# Output of a DFT surrogate for possibly hypothetical materials (not calculations)

Q: What does ML-r2SCAN with HSE06's shift give for a-Ag7Se3 (remark: a learned potential made the glass; this method failed a lab check)?
A: The predicted Tauc optical gap is 1.3 eV.

Task: estimate the ML-r2SCAN+rVV10 result for a-Zn-Sn-Ga-O (cation ratio Zn:Sn:Ga = 70:22:8) (remark: a learned potential made the glass).
Answer: elastic modulus (E) 105 GPa

Task: estimate the ML-r2SCAN+rVV10 result for amorphous Ta63Si37 oxide (remark: a learned potential made the glass).
Answer: formation energy relative to the pure elements -3.0 eV atom⁻¹

Task: estimate the ML model of the study of adsorption in HSE06+D4 (starting from r2SCAN's structures) result for SnTaS2(010) (Pmna, orthorhombic).
Answer: HSE06+D4 adsorption energy of nitrogen 1.2 eV

Task: estimate the ML-r2SCAN with HSE06 band edges result for a lithium vacancy (V_Li) in LiAuF4 (C2/c, monoclinic) (at the allowed chemical potentials that minimize its formation energy) (remark: further charges may be stable).
Answer: defect formation enthalpy with the Fermi energy at midgap 0.6 eV

Task: estimate the ML-r2SCAN+rVV10 result for Immm Ti3B4(001) on I-42m Zr3GeO8(101) (remark: this method failed a lab check).
Answer: W_sep 2.4 J m⁻²

Q: What does ML-r2SCAN meta-GGA give for KRbNb2O6 (Pm, monoclinic)?
A: The predicted E_gap is 2.4 eV.

Q: What does ML-r2SCAN meta-GGA give for Na4C4As(01-15) (R-3m, rhombohedral)?
A: The work function is 2.5 eV.